Surrogate-model predictions

With ML-r2SCAN+rVV10, we obtain for a cubic YN(100)/γ-Ca₂GeO₄(100) stack a W_sep of 1.04 J m-2.

With ML-r2SCAN+rVV10, we obtain for a cubic InSb(110)/tetragonal CuInS₂(110) stack a W_sep of 0.55 J m-2.

With ML-r2SCAN+rVV10, we obtain for Pm-3m MgPd(111) on Pmmn Cu3Al(100) a W_sep of 2.81 J m-2.

Calculations on AgMg(110)/LaAlO₃(10−10) (rhombohedral perovskite type) with ML-r2SCAN+rVV10 (remark: this method failed a lab check: a work of adhesion's change between two substrates) yield a W_sep of 0.94 J m-2.

With ML-r2SCAN+rVV10, we obtain for Pm-3m RuAl(100) on P6/mmm YCu5(10-10) a W_sep of 4.11 J m-2.

Calculations on Ti(0001)/Al-terminated LiAlO₂(101) (γ-LiAlO2 type) with ML-r2SCAN+rVV10 (remark: this method failed a lab check: a work of adhesion's change between two substrates) yield a W_sep of 2.57 J m-2.

Calculations on Al(001)/Ta₂O₅(110) (B-type pentoxide type) with ML-r2SCAN+rVV10 (remark: this method failed a lab check: a work of adhesion's change between two substrates) yield a W_sep of 1.09 J m-2.

Calculations on a cubic Cu₃Au(100)/cubic PbS(100) stack with ML-r2SCAN+rVV10 (remark: this method failed a lab check: work of separation) yield a W_sep of 1.58 J m-2.

With ML-r2SCAN+rVV10, we obtain for a tetragonal TaRu(110)/trigonal Mg₄Ta₂O₉(0001) stack (remark: this method failed a lab check: work of separation) a W_sep of 1.44 J m-2.

With ML-r2SCAN+rVV10, we obtain for a tetragonal Hf₃Si₂(110)/rhombohedral BaTiO₃(11-20) stack (remark: this method failed a lab check: work of separation) a W_sep of 2.69 J m-2.

With ML-r2SCAN+rVV10, we obtain for a face-centered cubic Ag(110)/tetragonal Ti₂N(210) stack a W_sep of 2.47 J m-2.

Calculations on a cubic LaMg(100)/cubic LaPt₂(110) stack with ML-r2SCAN+rVV10 yield a W_sep of 3.01 J m-2.

Calculations on an orthorhombic WTe₂(001)/tetragonal Nb₃B₂(110) stack with ML-r2SCAN+rVV10 yield a W_sep of 1.75 J m-2.

Calculations on a tetragonal Hf₃Te₂(001)/orthorhombic Ca₂Ge(001) stack with ML-r2SCAN+rVV10 (remark: this method failed a lab check: work of separation) yield a W_sep of 0.69 J m-2.

With ML-r2SCAN+rVV10, we obtain for a hexagonal Pt₂Si₃(0001)/rhombohedral Ni₃C(01-12) stack a W_sep of 4.32 J m-2.

With ML-r2SCAN+rVV10, we obtain for AgMg(110)/SnO(001) (litharge type) (remark: this method failed a lab check: a work of adhesion's change between two substrates) a W_sep of 0.49 J m-2.

Calculations on an orthorhombic LaGaO₃(001)/palmierite-type Sr₃V₂O₈(01-12) stack with ML-r2SCAN+rVV10 yield a W_sep of 1.17 J m-2.

With ML-r2SCAN+rVV10, we obtain for P213 CoSi(110) on I-43m Li3NbO4(110) (remark: this method failed a lab check: work of separation) a W_sep of 1.16 J m-2.

Calculations on a hexagonal Ti₃Se₄(10-10)/monoclinic TiS₃(10-1) stack with ML-r2SCAN+rVV10 (remark: this method failed a lab check: work of separation) yield a W_sep of 1.99 J m-2.

Calculations on Os(0001)/V-terminated V₂AlC(0001) (211 MAX type) with ML-r2SCAN+rVV10 (remark: this method has passed no lab check, and failed one on pairs that react) yield a W_sep of 6.23 J m-2.

Calculations on P21/m HfTe3(001) on Pm-3m LuMg(100) with ML-r2SCAN+rVV10 yield a W_sep of 2.55 J m-2.

Calculations on an orthorhombic YF₃(101)/trigonal HfSe₂(0001) stack with ML-r2SCAN+rVV10 yield a W_sep of 0.24 J m-2.

Calculations on a hexagonal Hf(10-10)/cubic Ir(111) stack with ML-r2SCAN+rVV10 yield a W_sep of 5.71 J m-2.

Calculations on a cubic SrO(100)/orthorhombic Sr₂Si(001) stack with ML-r2SCAN+rVV10 yield a W_sep of 0.61 J m-2.

With ML-r2SCAN+rVV10, we obtain for Fm-3m Co2MnSn(111) on F-43m InP(111)A (remark: this method failed a lab check: work of separation) a W_sep of 2.87 J m-2.

With ML-r2SCAN+rVV10, we obtain for a rhombohedral KTbS₂(0001)/orthorhombic LaAsTe(100) stack a W_sep of 1.07 J m-2.

With ML-r2SCAN+rVV10, we obtain for Ir(111)/LiF(110) (rock salt type) (remark: this method failed a lab check: a work of adhesion's change between two substrates) a W_sep of 0.63 J m-2.

With ML-r2SCAN+rVV10, we obtain for a hexagonal YCu₅(0001)/cubic HfPdSn(110) stack (remark: this method failed a lab check: work of separation) a W_sep of 3.12 J m-2.

Calculations on Fe(110)/TiO₂(001) (anatase structure) with ML-r2SCAN+rVV10 (remark: this method failed a lab check: a work of adhesion's change between two substrates) yield a W_sep of 1.93 J m-2.

With ML-r2SCAN+rVV10, we obtain for a tetragonal Pd₄S(100)/orthorhombic Ge₂ON₂(110) stack (remark: this method failed a lab check: work of separation) a W_sep of 2.61 J m-2.

Calculations on a B2 NdZn(111)/fluorite-type PtIn₂(111) stack with ML-r2SCAN+rVV10 yield a W_sep of 2.27 J m-2.

With ML-r2SCAN+rVV10, we obtain for I4/mmm Hf3Te2(001) on I4/mcm CoSn2(110) a W_sep of 0.42 J m-2.